# Values estimated by a neural network for materials that may not exist (not calculations)

* KCaAsTe3 in P21/c, Se on As's site: ML-r2SCAN+rVV10 with HSE06 band edges (remark: further charges may be stable) donor level (+1/0) above E_v 0.52 eV